ML-HSE gives InGdO4 (space group I4122, tetragonal) a high-frequency relative permittivity of 3.81.
ML-r2SCAN and HSE06 gives V2B4Pd2O13 (space group I-42d, tetragonal) a high-frequency relative permittivity of 4.42.